| crystal | symmetry | theory | direction-averaged linear expansion coefficient α$_{L}$(300 K) computed with the r2SCAN functional [ppm/K] |
|---|---|---|---|
| GaCrV2O6 | R3 | ML-r2SCAN, quasi-harmonic to first order | 6 |